Surrogate-model predictions

ML-predicted r2SCAN+rVV10 run on I-4 Ni3P(100) on Fm-3m Ir(111) finished: W_sep = 3.92 J/m2
ML-predicted r2SCAN+rVV10 run on BaPd(010) [Cmcm] deposited on PbTiO3(100) [Pm-3m] (remark: this method failed a lab check: work of separation) finished: W_sep = 1.14 J/m2